Learned estimates of DFT results for known or invented materials (not simulated directly).

With ML-r²SCAN with HSE06 band edges, we obtain for ZnO(000-1) with a Ni overlayer (remark: this method failed a lab check) an electron barrier of 0.02 eV.
With ML-r²SCAN+rVV10, we obtain for P63/mmc AuSn(10-11) on P63/mmc PtSn(10-10) (remark: this method failed a lab check) a work of separation of 1.75 J/m².
Calculations on a monoclinic C18H16N2S3(001) slab (C2/c) (from the bulk band edges) with ML-HSE06 yield an ionization energy of 5.49 eV.
With ML-r²SCAN with HSE06 band edges, we obtain for a Cl_{O} center in monoclinic BaGeO3 (C2/c) (in the growth that favours it most) (remark: further charges may be stable) a formation energy with Fermi level in mid gap of 1.36 eV.